Estimates for ideal, clean interfaces

Task: estimate the estimated r²SCAN+rVV10 result for P63/mmc Ta4AlC3(0001) on F-43m GaP(100) (remark: this method failed a lab check: work of separation).
Answer: ideal work of separation (W_sep) 3.28 J m⁻²

Q: What does estimated r²SCAN+rVV10 give for the tetragonal NbTe4 (100)/tetragonal Ba2ZrO4 (001) interface (remark: this method failed a lab check: work of separation)?
A: The ideal work of separation (W_sep) is 0.45 J m⁻².

Q: What does estimated r²SCAN+rVV10 give for the hexagonal Sm (0001)/cubic Ir (111) interface?
A: The ideal work of separation (W_sep) is 4.43 J m⁻².

Q: What does estimated r²SCAN+rVV10 give for Ga (010) deposited on Ti2N (111) (remark: this method has passed no lab check, and failed one on pairs that react)?
A: The separation work is 2.35 J m⁻².

Task: estimate the estimated r²SCAN+rVV10 result for Fm-3m Yb(100) on Cmcm TaB(010).
Answer: ideal work of separation (W_sep) 2.85 J m⁻²

Task: estimate the estimated r²SCAN+rVV10 result for the cubic HfRu (110)/cubic Au (100) interface.
Answer: ideal work of separation (W_sep) 3.69 J m⁻²

Q: What does estimated r²SCAN+rVV10 give for the cubic TaIr3 (100)/cubic Au (100) interface?
A: The ideal work of separation (W_sep) is 4.26 J m⁻².

Q: What does estimated r²SCAN+rVV10 give for P6/mmm YbSi2(10-11) on Pm-3m Pd3Sn(111)?
A: The ideal work of separation (W_sep) is 2.31 J m⁻².

Q: What does estimated r²SCAN+rVV10 give for the hexagonal Ti (10-10)/orthorhombic Sn2S3 (001) interface (remark: this method failed a lab check: work of separation)?
A: The ideal work of separation (W_sep) is 4.15 J m⁻².

Task: estimate the estimated r²SCAN+rVV10 result for P6/mmm SrAg5(0001) on I4/mcm Ta5Si3(110).
Answer: ideal work of separation (W_sep) 2.57 J m⁻²

Q: What does estimated r²SCAN+rVV10 give for P63/mmc Co(10-11) on Cmcm BaPd(111)?
A: The ideal work of separation (W_sep) is 2.05 J m⁻².

Task: estimate the estimated r²SCAN+rVV10 result for the tetragonal YB4 (100)/cubic Na (100) interface.
Answer: ideal work of separation (W_sep) 1.16 J m⁻²

Task: estimate the estimated r²SCAN+rVV10 result for P4/nmm AgLaOS(001) on Cmcm AgCuS(110).
Answer: ideal work of separation (W_sep) 1.64 J m⁻²

Q: What does estimated r²SCAN+rVV10 give for the cubic ScPt3 (100)/hexagonal PbI2 (0001) interface (remark: this method failed a lab check: work of separation)?
A: The ideal work of separation (W_sep) is 0.93 J m⁻².

Q: What does estimated r²SCAN+rVV10 give for P42/mnm SnO2(100) on F-43m VFeSb(110)?
A: The ideal work of separation (W_sep) is 2.38 J m⁻².

Task: estimate the estimated r²SCAN+rVV10 result for the hexagonal MoN (10-10)/rhombohedral Ni3S2 (10-11) interface.
Answer: ideal work of separation (W_sep) 1.98 J m⁻²

Q: What does estimated r²SCAN+rVV10 give for the tetragonal Hf3Si2 (111)/cubic NdHg (100) interface?
A: The ideal work of separation (W_sep) is 2.7 J m⁻².

Q: What does estimated r²SCAN+rVV10 give for the cubic HfN (100)/cubic ThRh3 (110) interface?
A: The ideal work of separation (W_sep) is 3.67 J m⁻².

Task: estimate the estimated r²SCAN+rVV10 result for the rhombohedral Ti8C5 (01-12)/tetragonal MgSiAs2 (101) interface (remark: this method failed a lab check: work of separation).
Answer: ideal work of separation (W_sep) 1.88 J m⁻²

Task: estimate the estimated r²SCAN+rVV10 result for the cubic VH2 (111)/cubic NdB6 (111) interface.
Answer: ideal work of separation (W_sep) 2.2 J m⁻²

Q: What does estimated r²SCAN+rVV10 give for the cubic Ti2C (100)/orthorhombic Cs2P3 (111) interface (remark: this method failed a lab check: work of separation)?
A: The ideal work of separation (W_sep) is 2.01 J m⁻².

Task: estimate the estimated r²SCAN+rVV10 result for the cubic TiTc (100)/cubic YH2 (111) interface.
Answer: ideal work of separation (W_sep) 2.78 J m⁻²

Q: What does estimated r²SCAN+rVV10 give for the tetragonal WSi2 (001)/cubic Ir (110) interface?
A: The ideal work of separation (W_sep) is 5.21 J m⁻².

Task: estimate the estimated r²SCAN+rVV10 result for the cubic LaPd3 (111)/trigonal Sc2C (10-10) interface.
Answer: ideal work of separation (W_sep) 2.37 J m⁻²